Machine-learning estimates, not calculations

GaSb (F-43m), interstitial C atom [+2], zinc-blende by ML-r2SCAN => diffusion barrier 0.76 eV
wurtzite ZnO, substitutional P on the Zn site immediately neighbouring interstitial F by ML-estimated HSE06 => pair binding energy (P_Zn(+3) + F_i(-1) → P_Zn–F_i(+2)) 1.65 eV
monoclinic HfO2 (P21/c), extra O atom between lattice sites as a nearest neighbour of an interstitial Fe atom by ML-HSE06 => binding energy (positive if they attract) (Fermi level at mid-gap) 1.17 eV
zinc-blende GaAs, C on Ga's site next to Cl on As's site by ML-HSE06 => pair binding energy (C_Ga(+1) + Cl_As(0) → C_Ga–Cl_As(+1)) 1.36 eV
HfZrO4 (Pc), Be_Zr-La_Hf pair, an ordered alloy by estimated HSE06 => pair binding energy at total charge 0 1.61 eV
β-Si3N4, germanium on the silicon site paired with phosphorus replacing a silicon atom by ML-predicted HSE06 (remark: shallow levels aren't counted) => transition level for +1/-1 relative to the VBM 3.9 eV
β-Ga2O3, +1 state of Pt_int by ML-estimated HSE06 => rate-limiting migration barrier 0.62 eV
4H-SiC (P63mc), substitutional S on the C site with an interstitial Ni atom as its nearest neighbour by surrogate HSE06 => binding energy (positive if they attract) (Fermi level at mid-gap) 0.12 eV
Si (Fd-3m), lithium migration by the vacancy mechanism, diamond-cubic, on Si's site, paired with a vacancy of Si, charge -2 by ML-predicted r2SCAN => migration barrier 1.7 eV
zinc-blende AlAs, substitutional O on the As site in the first coordination shell of a vacancy left by a missing Al atom by estimated HSE06 => complex binding energy with E_F at the valence band's top 0.97 eV
Al2O3 (C2/m), Ta_i(+3), θ-phase by ML-HSE06 => migration barrier 1.7 eV
zinc-blende InP, Ga_P-Si_In pair by ML-estimated HSE06 => association energy for Ga_P(-2) + Si_In(+1) → Ga_P–Si_In(-1) 1 eV